Ba2Cu2CeSe5 in C2/m / ML-r²SCAN+rVV10 shifted to the HSE06 gap / onset of direct absorption at 1 per μm 1.37 eV
monoclinic RaMoN$_{3}$ in No. 12 / ML-r²SCAN shifted to the HSE06 gap / onset of direct absorption at 1 per μm 1.54 eV
AgInTeS in I212121 / ML-r²SCAN+rVV10 shifted to the HSE06 gap / onset of direct absorption at 1 per μm 1.21 eV
tetragonal AgC$_{4}$O$_{4}$ in No. 141 / ML-r²SCAN shifted to the HSE06 gap / onset of direct absorption at 1 per μm 2.05 eV
rhombohedral HgZrI$_{2}$ in No. 160 / ML-r²SCAN+rVV10 shifted to the HSE06 gap / onset of direct absorption at 1 per μm 1.22 eV
hexagonal TlAcSeS in No. 186 / ML-r²SCAN+rVV10 shifted to the HSE06 gap / onset of direct absorption at 1 per μm 3.06 eV
monoclinic RbSb(NO$_{3}$)$_{2}$ in No. 15 / ML-r²SCAN shifted to the HSE06 gap / onset of direct absorption at 1 per μm 4.55 eV
AlCl3 in Pnma / ML-r²SCAN shifted to the HSE06 gap / onset of direct absorption at 1 per μm 7.03 eV
monoclinic BaSnI$_{4}$ in No. 12 / ML-r²SCAN+rVV10 shifted to the HSE06 gap / onset of direct absorption at 1 per μm 3.13 eV
rhombohedral BaAl$_{4}$P$_{4}$S in No. 160 / ML-r²SCAN shifted to the HSE06 gap / onset of direct absorption at 1 per μm 2.91 eV
rhombohedral Sr$_{2}$EuNbO$_{6}$ in No. 148 / ML-r²SCAN shifted to the HSE06 gap / onset of direct absorption at 1 per μm 3.79 eV
monoclinic CsRbCeS$_{3}$ in No. 15 / ML-r²SCAN+rVV10 shifted to the HSE06 gap / onset of direct absorption at 1 per μm 2.43 eV
tetragonal SrEuF$_{4}$ in No. 123 / ML-r²SCAN shifted to the HSE06 gap / onset of direct absorption at 1 per μm 3.72 eV
tetragonal LiTmHfSe$_{4}$ in No. 91 / ML-r²SCAN+rVV10 shifted to the HSE06 gap / onset of direct absorption at 1 per μm 2.42 eV
monoclinic RhAs$_{2}$O$_{6}$ in No. 12 / ML-r²SCAN shifted to the HSE06 gap / onset of direct absorption at 1 per μm 2.70 eV
triclinic C$_{18}$H$_{36}$N$_{8}$Te$_{8}$Se$_{2}$ in No. 2 / ML-r²SCAN+rVV10 shifted to the HSE06 gap / onset of direct absorption at 1 per μm 2.19 eV